* intermetallic La$_5$Ni$_3$Ir$_2$ (1 1 0) (I2$_1$3): ML-r2SCAN electron work function 2.63 eV